Rough figures, taken from calculations and perturbed at random

approximate HSE06 predicts that a nearest-neighbor pair of a vacancy on the arsenic site and silicon substituting for indium in CuAu-I ordered InGaAs2 (an ordered alloy) (remark: the host may rearrange around Si_In–v_As(0)) has a binding energy with pair and constituents neutral of 0.38 eV. approximate HSE06 predicts that the H_i defect in the first coordination shell of the Be-on-Al substitution in cubic AlAs has a binding energy (positive if they attract) (between neutral defects) of 2.65 eV. approximate HSE06 predicts that a F_i interstitial beside tin replacing a hafnium atom in monoclinic HfO2 (remark: Sn_Hf–F_i can rearrange into a lower defect; F_i can rearrange into a lower defect) has a binding energy for Sn_Hf(-2) + F_i(-1) → Sn_Hf–F_i(-3) of 0.01 eV. approximate HSE06 predicts that a complex of Y substituting for Zr and a single Al atom replacing Si at nearest-neighbour separation in ZrSiO4 in I41/amd (remark: the host may rearrange around Al_Si–Y_Zr(+1)) has a complex binding energy for total charge +1 of 0.1 eV.